Machine-learning estimates, not calculations

formula	theory	remark	W_sep [J m⁻²]
Nb2AlC(0001) deposited on NiSi2(110)	estimated r2SCAN+rVV10	-	4.45
Dy(0001) deposited on CuS(0001)	estimated r2SCAN+rVV10	-	4.64
Pt(100) deposited on ZnPdF6(01-12)	estimated r2SCAN+rVV10	this method failed a lab check: work of separation	1.02
MgS(100) deposited on Gd2Ti2O7(100)	estimated r2SCAN+rVV10	-	0.88
CuS2(100) deposited on PdAs2(100)	estimated r2SCAN+rVV10	-	1.19
TaTe2(20-1) deposited on Rh(100)	estimated r2SCAN+rVV10	-	1.91
Os(0001) on V-terminated V3Si(111) (A15 type)	estimated r2SCAN+rVV10	this method has passed no lab check, and failed one on pairs that react	5.28
Pm-3m YAg(110) on Pm-3m LaCd(100)	estimated r2SCAN+rVV10	-	1.74
InBi(001) deposited on Pb(110)	estimated r2SCAN+rVV10	-	0.64
Li(110) on YSi(111) (CrB type)	estimated r2SCAN+rVV10	this method has passed no lab check, and failed one on pairs that react	1.37
NiF2(101) deposited on FeSe2(101)	estimated r2SCAN+rVV10	-	0.38
Mo(110) on WSi2(110) (molybdenum disilicide type)	estimated r2SCAN+rVV10	this method has passed no lab check, and failed one on pairs that react	4.9